{"compound": "GeMgOSe2", "space_group": "#2", "method": "ML-HSE", "predicted E_gap [eV]": 2.3}
{"compound": "CuIn3Y8", "space_group": "#186", "method": "ML-r²SCAN", "predicted E_gap [eV]": 0.0}
{"compound": "tetragonal Y2Ge2O7 (100)/orthorhombic PdP2O6 (010) interface", "method": "ML-r²SCAN+rVV10", "remark": "this method failed a lab check", "work of separation W_sep [J/m2]": 1.0}
{"compound": "C3Tb4Y", "space_group": "#166", "method": "ML-r²SCAN", "bulk elastic modulus [GPa]": 70}
{"compound": "amorphous Ba0.71Zr0.29O1.29", "method": "ML-r²SCAN+rVV10", "remark": "a learned potential made the glass", "formation energy per atom [eV atom⁻¹]": -3.2}
{"compound": "BaTi6Sb8", "space_group": "C2/m", "method": "ML-r²SCAN+rVV10", "bulk elastic modulus [GPa]": 57}
{"compound": "Ge7Sc3SnZr4", "space_group": "#5", "method": "ML-r²SCAN", "predicted E_gap [eV]": 0.0}
{"compound": "LiSe2Tb", "space_group": "#166", "system": "vacant lithium site, in the growth that favours it most", "method": "ML-r²SCAN+rVV10 with HSE06 band edges", "remark": "further charges may be stable", "defect formation energy at mid-gap [eV]": 0.2}
{"compound": "tetragonal CsAuCl3 (112)/cubic NbRuSb (110) interface", "method": "ML-r²SCAN+rVV10", "remark": "this method failed a lab check", "work of separation W_sep [J/m2]": 1.8}
{"compound": "Fm-3m PbF2(110) on P-4m2 InGaAs2(100) [zincblende (110)], fit 2", "method": "ML-r²SCAN+rVV10 with HSE06 band edges", "valence band discontinuity ΔEv (positive if higher in PbF2) [eV]": -3.3}
{"compound": "amorphous Te0.67Ti0.17Se0.16", "method": "ML-r²SCAN with HSE06's shift", "remark": "a learned potential made the glass; this method failed a lab check", "predicted Tauc gap [eV]": 0.8}
{"compound": "AlInRb2SSe3", "space_group": "#1", "method": "ML-r²SCAN", "r2SCAN high-frequency relative permittivity": 4.1}
{"compound": "ScIn3 contact on Si (001), with F segregated at the interface", "method": "ML-r²SCAN", "interfacial energy γ [J/m2]": -0.1}
{"compound": "GST147 (GeSb4Te7)", "space_group": "#164", "method": "ML-r²SCAN+rVV10", "mh* [m_0]": 0.14}
{"compound": "LiO6Sr3V", "space_group": "#167", "method": "ML-GW (G0W0 from r²SCAN)", "predicted E_gap [eV]": 3.8}
{"compound": "amorphous Al0.8Si0.2O1.37N0.15 on GaP", "method": "ML-r²SCAN with hybrid band edges", "remark": "a learned potential made the glass; this method failed a lab check", "ΔEc (Al0.8Si0.2O1.37N0.15 minus GaP) [eV]": 2.0}
{"compound": "NaEuS2", "space_group": "P3m1", "method": "ML-r²SCAN+rVV10", "predicted E_gap [eV]": 0.0}
{"compound": "gamma-nickel", "system": "Rh in dilute solid solution", "method": "ML-r²SCAN", "solution energy referenced to the solute's elemental chemical potential [eV]": 0.2}
{"compound": "P4mm BaTiO3(110) on Fm-3m CaTe(100)", "method": "ML-r²SCAN+rVV10 with HSE06 band edges", "valence band discontinuity ΔEv (positive if higher in BaTiO3) [eV]": -2.9}
{"compound": "AgIn2RbTe4", "space_group": "#6", "system": "at 300 K", "method": "ML-r²SCAN+rVV10", "phonon thermal conductivity of the isotopically pure crystal [W/(m·K)]": 0.6}
{"compound": "amorphous Se0.46As0.19Ga0.16S0.14Ge0.05", "method": "an ML model of a learned potential", "mass density (ρ) [g/cm³]": 4.2}
{"compound": "AgAs2Pt7", "space_group": "#139", "method": "ML-r²SCAN", "predicted E_gap [eV]": 0.0}
{"compound": "La0.5Tb0.5O1.09N0.27 on 1L-MoSe2", "method": "ML-r²SCAN with hybrid band edges", "remark": "a learned potential made the glass; this method failed a lab check; 4f levels left out", "ΔEc (La0.5Tb0.5O1.09N0.27 minus MoSe2) [eV]": 2.5}
{"compound": "LaGa2 contact on diamond (001)", "method": "ML-r²SCAN with HSE06 band edges", "remark": "this method failed a lab check", "Schottky barrier Φn [eV]": 4.2}
{"compound": "LiMoO2(100)", "space_group": "#36", "method": "ML-r²SCAN+U+rVV10", "VBM depth below vacuum [eV]": 3.0}
{"compound": "MgPb4S5", "space_group": "#166", "method": "ML-r²SCAN+rVV10", "κL (avg., isotopically pure, 300 K, r2SCAN-BTE) [W/(m·K)]": 1.2}
{"compound": "amorphous Te0.61Ge0.2Se0.19", "method": "ML-r²SCAN", "remark": "a learned potential made the glass", "DC dielectric constant": 22}
{"compound": "BiSb7SiSr2(111)", "space_group": "#5", "method": "ML-RPBE", "Cl adsorption energy (RPBE) [eV]": -1.1}
{"compound": "AgErS2(011)", "space_group": "#62", "method": "ML-r²SCAN", "surface energy [J/m2]": 0.6}
{"compound": "Ba3MgBe2As4", "space_group": "Cmc21", "method": "ML-HSE", "predicted E_gap [eV]": 1.2}
{"compound": "Fe5Si3 contact on ZnO (10-10)", "method": "ML-r²SCAN with HSE06 band edges", "remark": "this method failed a lab check", "Schottky barrier Φn [eV]": -0.1}
{"compound": "AsCsP2Rb(111)", "space_group": "#69", "method": "ML-r²SCAN", "surface energy [J/m2]": 0.2}